## ZnLa₃Fe₃TiO₁₂ [R3, #146]
ML-r²SCAN+U and HSE06 results
largest longitudinal g: 33 mV m/N

## AgBiP2Se6 [R3]
ML-r²SCAN+rVV10 and r²SCAN results
largest longitudinal g: 115 mV m/N

## MgZn₄O₅ [P3m1, #156]
ML-r2SCAN meta-GGA results
largest longitudinal g: 135 mV m/N

## Ba5Mo2O12 [Pmn21]
ML-r²SCAN+U and HSE06 results
largest longitudinal g: 55 mV m/N

## Mg3BeTe4 [I-42m]
ML-r²SCAN+rVV10 and r²SCAN results
largest longitudinal g: 32 mV m/N

## La₂Cu₂O₅ [Pna2₁, #33]
ML-r²SCAN and HSE06 results
largest longitudinal g: 5 mV m/N

## MgMn₂CdO₄ [P4̄m2, #115]
ML-r²SCAN+rVV10 and HSE06 results
largest longitudinal g: 115 mV m/N

## YSi3P5 [P212121]
ML-r2SCAN meta-GGA results
largest longitudinal g: 21 mV m/N

## La2Al2GeSe8 [Cmc21]
ML-r2SCAN meta-GGA results
largest longitudinal g: 83 mV m/N

## Mg₇Zn₂Hg₃Te₁₂ [Fdd2, #43]
ML-r²SCAN+rVV10 and r²SCAN results
largest longitudinal g: 35 mV m/N

## Ba₅In₄Te₄S₇ [Imm2, #44]
ML-r²SCAN+rVV10 and r²SCAN results
largest longitudinal g: 78 mV m/N

## Cd₃HgS₄ [I4̄2m, #121]
ML-r2SCAN meta-GGA results
largest longitudinal g: 92 mV m/N

## CdCoGeO₄ [P4₁22, #91]
ML-r²SCAN+U and HSE06 results
largest longitudinal g: 3 mV m/N

## CaMn₄O₅ [I4̄, #82]
ML-r2SCAN meta-GGA results
largest longitudinal g: 146 mV m/N

## Ba3RaMg2Si4O14 [Cm]
ML-r2SCAN meta-GGA results
largest longitudinal g: 16 mV m/N

## YTaNF₅ [Cmc2₁, #36]
ML-r²SCAN+rVV10 and r²SCAN results
largest longitudinal g: 74 mV m/N

## Rb4As2S5 [Cm]
ML-r2SCAN meta-GGA results
largest longitudinal g: 102 mV m/N

## Ag₂InAlSe₄ [I4̄, #82]
ML-r2SCAN meta-GGA results
largest longitudinal g: 96 mV m/N

## SnSb₂Te₃S₃ [R3, #146]
ML-r²SCAN+rVV10 and r²SCAN results
largest longitudinal g: 109 mV m/N

## ZnGaAlTe2S2 [P1]
ML-r²SCAN+rVV10 and r²SCAN results
largest longitudinal g: 29 mV m/N

## NiTmCr₄S₈ [F4̄3m, #216]
ML-r²SCAN and HSE06 results
largest longitudinal g: 18 mV m/N

## SrNb2O6 [C2221]
ML-r2SCAN meta-GGA results
largest longitudinal g: 3 mV m/N

## Zn₂SnSiAs₄ [I4̄, #82]
ML-r2SCAN meta-GGA results
largest longitudinal g: 7 mV m/N

## Ti₃O₅F [Pmn2₁, #31]
ML-r²SCAN+U and HSE06 results
largest longitudinal g: 14 mV m/N